Rough figures, taken from calculations and perturbed at random.

Approximate DFT-r2SCAN predicts the (+1/0) defect level above the top of the valence band for the Mg_Ga–Mn_Ga pair in gallium mononitride to be 0.7 eV.
When the S_N–v_N pair in boron nitride (F-43m) (remark: S_N–v_N(0) can rearrange into a lower defect; S_N–v_N can rearrange into a lower defect) is treated with approximate PBE0, the (+1/0) defect level above the top of the valence band is 3.75 eV.
With the approximate DFT-r2SCAN functional, the (-1/-2) defect level above the top of the valence band for the C_O–Mg_Hf pair in o-hafnium(IV) oxide (Pca2_1) (remark: C_O–Mg_Hf(-2) has rearranged away from the named sites; the host may rearrange around C_O–Mg_Hf(-2)) works out to about 3.02 eV.
If approximate DFT-r2SCAN is used for the point defect Fe_Ti in tetragonal strontium titanium trioxide (remark: sensitive to the host's soft mode; the perfect host can distort, which the reference lacks), the resulting (+1/-1) defect level above the top of the valence band is about 0.10 eV.
If you need the (-3/-4) defect level above the top of the valence band for the C_O–Sr_Hf pair in o-hafnium(IV) oxide (Pca2_1), approximate DFT-HSE06 gives 4.14 eV.
Based on approximate DFT-HSE06, the (+3/+1) defect level above the top of the valence band for Si on Ga's site next to a vacancy of O in β-Ga2O3 (C2/m) (remark: Si_Ga–v_O(+3) has rearranged away from the named sites) is estimated at 3.06 eV.
The approximate PBE0 data give the (+2/+1) defect level above the top of the valence band for La on Hf's site in monoclinic HfO2 (P21/c) (remark: the host may rearrange around La_Hf(+1); the host may rearrange around La_Hf(+2)) as 0.19 eV.
Approximate DFT-HSE06 | C on O's site next to Ga on Si's site in alpha-quartz SiO2 (P3221) (remark: C_O–Ga_Si(+1) has rearranged away from the named sites; C_O–Ga_Si can rearrange into a lower defect) | (+1/0) defect level above the top of the valence band | about 4.0 eV
This section concerns the Al_Zr–H_i pair in ordered Hf0.5Zr0.5O2 (Pc, chemically ordered alloy), whose (+1/0) defect level above the top of the valence band in approximate DFT-HSE06 is about 1.02 eV.
The (+1/0) defect level above the top of the valence band obtained with approximate DFT-HSE06 for the C_Si–Ge_Si pair in β-trisilicon tetranitride is 0.5 eV.
Result for the Mg_Hf–W_Hf pair in ordered Hf0.5Zr0.5O2 (Pc, chemically ordered alloy) (remark: the host may rearrange around Mg_Hf–W_Hf(+2)), approximate PBE0 level, (+2/+1) defect level above the top of the valence band: 1.15 eV.
Question: For the Al_C–C_i pair in diamond (carbon), what is the (-1/-2) defect level above the top of the valence band in approximate DFT-r2SCAN? Answer: about 3.1 eV.
In this work, the (+3/+1) defect level above the top of the valence band for the C_O–Hf_Zr pair in monoclinic zirconium(IV) oxide at the approximate DFT-HSE06 level is about 3.03 eV.
For the Nb_Hf–Sc_Hf pair in monoclinic hafnium(IV) oxide, the (+1/0) defect level above the top of the valence band expected from approximate DFT-HSE06 is about 0.37 eV.
Going by approximate DFT-HSE06, the (-1/-2) defect level above the top of the valence band for the C_N–C_N pair in aluminium nitride should be about 2.7 eV.
When the La_Zr–W_Hf pair in ordered Hf0.5Zr0.5O2 (Pc, chemically ordered alloy) (remark: some electrons of La_Zr–W_Hf(-5) may be the host's own; La_Zr–W_Hf(-5) may not be converged; La_Zr–W_Hf(-7) may not be converged; some electrons of La_Zr–W_Hf(-7) may be the host's own; the host may rearrange around La_Zr–W_Hf(-7)) is treated with approximate PBE0, the (-5/-7) defect level above the top of the valence band is 6.21 eV.
In this work, the (+2/+1) defect level above the top of the valence band for W on Hf's site next to interstitial H in monoclinic HfO2 (P21/c) at the approximate PBE0 level is about 3.61 eV.
Checked the approximate DFT-r2SCAN (-1/-3) defect level above the top of the valence band for the point defect Ta_Hf in o-hafnium(IV) oxide (Pca2_1) (remark: some electrons of Ta_Hf(-3) may be the host's own) and got about 4.5 eV.
